Wherever a method is named below, the value is a machine-learned estimate of what it would give, not a calculation or measurement. Some random noise has been added.

Property: interfacial work of separation; system: a layer of Re(0001) on a substrate of AlN(11-20) with 1/2 ML of boron sandwiched between them (remark: this method failed its lab check); estimated r²SCAN+rVV10 value: 3.4 J/m².
According to estimated HSE06, the stepwise interstitial binding energy for the vacancy-centred Si2V cluster in diamond-cubic germanium with the niobium interstitial attached (remark: all defects neutral) equals 2.88 eV.
Estimated dopant segregation energy for a single aluminum atom replacing Ge at the interface that Ge(110) forms with Nb3Ge (remark: an idealized interface) (estimated r2SCAN): -0.5 eV.
Note that the estimated r²SCAN+rVV10 impurity-modified work of separation for Ga(010) deposited over chlorine at 8.4 atoms per nm² on MgF2(110) (remark: this method failed a lab check: a work of adhesion's change between two substrates) is about 0.3 J/m².
